Neural-network predictions for real and hypothetical materials

C28H34Cl4Fe2N4Te2 (P1) by ML-HSE → estimated Eg 3.03 eV
monoclinic LiAc2MoO6 (lithium actinium molybdenum oxide) (P21/c) by ML-HSE → estimated Eg 1.51 eV
monoclinic CoTi4Se8 (cobalt titanium selenide) (C2/m) by ML-HSE → estimated Eg 0.00 eV
rhombohedral LuRuF6 (lutetium ruthenium fluoride) (R-3) by ML-HSE → estimated Eg 2.65 eV
Am2Sc2Ga2O (I4/mmm) by ML-HSE → estimated Eg 0.00 eV
LiBa3ZrIrO9 (P63mc) by ML-HSE → estimated Eg 1.12 eV
tetragonal intermetallic LiCaRh9 (P4/mmm) by ML-DD-r2SCANH → estimated Eg 0.41 eV
trigonal PtSiO4 (P-3) by ML-GW (G₀W₀@r2SCAN) → estimated Eg 4.07 eV
rhombohedral Pb9Cl2O8F16 (R-3) by ML-HSE → estimated Eg 5.72 eV
trigonal GdIn2O4 (gadolinium indium oxide) (P-3m1) by ML-HSE → estimated Eg 0.12 eV
monoclinic intermetallic CuIrZn2 (P2/m) by ML-HSE → estimated Eg 0.00 eV
Y4Ti14Te4S17 (P-421m) by ML-HSE → estimated Eg 0.05 eV
monoclinic Th2CsGe3I11 (P21) by ML-HSE → estimated Eg 1.70 eV
Ba3Al2P4 (C2/c) by ML-HSE06 with spin-orbit coupling → estimated Eg 1.72 eV
monoclinic Zn2Mg2TeS3 (C2) by ML-HSEsol → estimated Eg 3.19 eV
monoclinic SrZnHf2O6 (strontium zinc hafnium oxide) (P21/c) by ML-HSE → estimated Eg 5.54 eV
orthorhombic Ni6Ba3Sb4P2 (Immm) by ML-HSE → estimated Eg 0.00 eV
Rb3Ir2H9 (P63/mmc) by ML-HSE → estimated Eg 3.67 eV
monoclinic TlGeAsO6 (P2/m) by ML-HSE → estimated Eg 2.19 eV
cubic intermetallic LiZrPtAl (F-43m) by ML-HSE → estimated Eg 1.71 eV
monoclinic Y7MoTi8O28 (yttrium molybdenum titanium oxide) (Cm) by ML-HSEsol → estimated Eg 2.09 eV
monoclinic MnSr2OS3 (P21) by ML-HSE → estimated Eg 1.65 eV
PbCaI4 (P2/c) by ML-HSE → estimated Eg 3.73 eV
tetragonal Hg3WO6 (mercury tungsten oxide) (I-42m) by ML-HSE → estimated Eg 2.23 eV